Surrogate-model predictions

Task: estimate the ML-predicted HSE06 result for In on Hf's site next to Te on O's site in monoclinic HfO2 in P21/c.
Answer: pairing energy for Fermi energy at the conduction band edge (energy released on pairing) 0.38 eV